Estimates, from a fitted model

Table. ML-estimated melting temperature [K].
IrEu is 1700
RbH6C7SN5 is 460
B9O2 is 2300
Tl3SbSe3 is 620
Ba2HgS3 is 1400
MnB2O4 is 1600
Y26Ir8In9 is 1400
V0.21Si0.0592Ge0.6808O2 is 1200
KSiON is 1500
SiCu is 940
LiPb3 is 640
Zn4Ni3H14 is 620
K11Tl6Cl29 is 650
RhBr3 (rhodium(III) bromide) is 730
InCl3 (indium(III) chloride) is 680
Na9Cr3HCl19 is 720
Cs0.86K0.14Cl (Fm-3m) is 890
K2RbInCl6 is 880
TiH2C2O6 is 680
CaHf2 is 1700
Cs3Ca3OsCl13 is 830
SrTiF5 is 1200
Mg2V2PbO8 is 1400
PrAu3I3Br9 is 500
Ta4CrC4 is 3000
ReSe3Br5 is 480
Hg3WO6 is 1000
AlBS3 is 1000
ZrI4 (zirconium tetraiodide) is 710
SrGd8 is 1300
H5B2F is 220